A fitted model's guesses for known or invented materials.

PdCu3Zn2 (#12), (20-1) facet / ML-DFT-r2SCAN / workfunction: 4.6 eV
amorphous Zn51Ga23Si15In11 oxide / ML-DFT-r2SCAN (remark: a learned potential made the glass) / ε_s: 11
BaBi2B4O10 (#14), Pb_Bi center / ML-DFT-HSE06 (remark: further charges may be stable) / transition level ε(0/-1) measured from the VBM: 1.1 eV
ordered Ge0.3125Si0.6875 (#1), Cu_i center, in the growth that favours it most / ML-r²SCAN with HSE06 band edges (remark: further charges may be stable) / formation energy with the Fermi level at midgap: 1.5 eV